Estimated by a model fitted to DFT

| Compound | Method | Remark | Ideal work of separation [J/m²] |
|---|---|---|---|
| Pnma CoB(001) on R3m ZrCl2(0001) | ML-estimated r2SCAN+rVV10 | this method failed a lab check: work of separation | 0.45 |
| CaFe2O4-type SrIn<sub>2</sub>O<sub>4</sub>(001) grown on Ruddlesden-Popper Ba<sub>2</sub>ZrS<sub>4</sub>(001) | ML-estimated r2SCAN+rVV10 | - | 0.99 |
| hexagonal Na<sub>3</sub>As(0001) grown on trigonal CaCd<sub>2</sub>As<sub>2</sub>(10-11) | ML-estimated r2SCAN+rVV10 | - | 0.72 |
| CsCl-type TmTl(110) grown on monoclinic InGa<sub>3</sub>N<sub>4</sub>(010) [wurtzite (11-20)] | ML-estimated r2SCAN+rVV10 | this method failed a lab check: work of separation | 2.27 |
| orthorhombic YSi(111) grown on hexagonal MnAs(10-10) | ML-estimated r2SCAN+rVV10 | - | 1.71 |
| orthorhombic Nb<sub>5</sub>B<sub>6</sub>(010) grown on tetragonal TaAs(101) | ML-estimated r2SCAN+rVV10 | - | 3.93 |
| cubic LaPb<sub>3</sub>(111) grown on InSe(0001) [P-6m2] | ML-estimated r2SCAN+rVV10 | this method failed a lab check: work of separation | 0.45 |
| R-3m BaGeF6(11-20) on I-42m Zr3GeO8(101) | ML-estimated r2SCAN+rVV10 | - | 0.91 |
| monoclinic Pt<sub>5</sub>Se<sub>4</sub>(001) grown on fcc Pd(111) | ML-estimated r2SCAN+rVV10 | - | 2.17 |
| tetragonal W<sub>5</sub>Si<sub>3</sub>(100) grown on cubic MgAg(100) | ML-estimated r2SCAN+rVV10 | - | 2.19 |
| orthorhombic V<sub>3</sub>B<sub>4</sub>(001) grown on orthorhombic Cs<sub>2</sub>P<sub>3</sub>(111) | ML-estimated r2SCAN+rVV10 | this method failed a lab check: work of separation | 1.12 |
| MAX-phase Zr<sub>2</sub>InN(10-10) grown on α-Ta(110) | ML-estimated r2SCAN+rVV10 | - | 2.13 |